Estimates from a network trained on simulations for possibly hypothetical materials (not simulated directly):

tetragonal Ca3TiCrO7 in I4mm, #107, Ti–Cr antisite pair, charge: 0 / ML-r2SCAN+U / energy to exchange two nearby atoms: -0.20 eV
Ni alloyed with Si (T = 550 K) / ML-r2SCAN meta-GGA / free energy of segregation to grain boundaries: -0.41 eV
orthorhombic ordered Mg0.5Zn0.5As2 in F222, #22 / ML-G0W0 with spin-orbit coupling / predicted band gap: 1.50 eV
amorphous Sb17Se60Te23 / ML-r2SCAN+rVV10 (remark: a learned potential made the glass) / density: 5.11 g/cm³
tetragonal CsCu3Te2 in P4/mbm, #127 / ML-r2SCAN+rVV10 / hole mass: 0.51 m_e
ScNiB3 in Cmcm, (110) surface / ML-r2SCAN meta-GGA / adsorption energy of H2O by r2SCAN: -0.95 eV
TiN(001) on TiO2-ended SrTiO3(001) (cubic perovskite structure) / ML-r2SCAN+rVV10 with HSE06 band edges / electron barrier: -0.02 eV
tetragonal P2PdInGe in P4/mmm, #123 / ML-r2SCAN meta-GGA / predicted band gap: 0.00 eV